# Estimates from a network trained on simulations

ML-r2SCAN+U run on manganese(II) bisulfate (Mn(HSO4)2) (space group P21/c, No. 14) finished: Curie–Weiss θ = -6 K
ML-r2SCAN+rVV10 run on Ta3WSe8 (space group Imm2) finished: 44 component of the elastic stiffness tensor in Voigt notation = 15.2 GPa
ML-r2SCAN run on Ta3Ti13Fe3Cu3Au (space group P21/m, No. 11) finished: 33 component of the elastic stiffness tensor in Voigt notation = 216 GPa
ML-r2SCAN+rVV10 run on tantalum borate (100)/silica(110) [I-42d] interface finished: interfacial dipole shift = -1.81 eV